(HfO2)0.473(Nb2O5)0.221(B2O3)0.214(Ta2O5)0.092 glass by ML-r2SCAN+rVV10 (remark: a learned potential made the glass) -> E_form -3.0 eV/atom
amorphous SiO2 on Ga2AsSb by ML-r2SCAN with hybrid band edges (remark: a learned potential made the glass; this method failed a lab check) -> conduction band offset (SiO2 minus Ga2AsSb) 4.1 eV
AlAs/Hg0.1875Zn0.8125S on GaAs(001) by ML-HSE06+SOC (remark: this method failed a lab check) -> valence band offset of AlAs with respect to Hg0.1875Zn0.8125S 0.7 eV
K6Ag9As5F40 (space group C222) by ML-DFT (r2SCAN) -> ion-clamped dielectric constant 2.2
La3Mg4As4 (space group I4mm) by ML-DFT (r2SCAN) -> bulk modulus B 62 GPa
FrRbNd2S4 (space group R-3m) by ML-r2SCAN and r2SCAN+rVV10 -> total (electronic + ionic) dielectric constant 12
Ga9Ge57Te34 glass (at.%) by ML-DFT (r2SCAN) (remark: a learned potential made the glass) -> zero-frequency dielectric constant 24
Ge17Sb17Te22Se44 glass (at.%) by ML-r2SCAN+rVV10 (remark: a learned potential made the glass) -> Young's modulus 18 GPa